ML estimates for possibly hypothetical materials (not first-principles results):

With ML-r2SCAN, we obtain for monoclinic Sn₇Au₅ (C2/m) an estimated energy gap of 0.0 eV.
With ML-r2SCAN+rVV10, we obtain for triclinic Ti₃₅H₃₃NO₄S (P1) an estimated energy gap of 0.0 eV.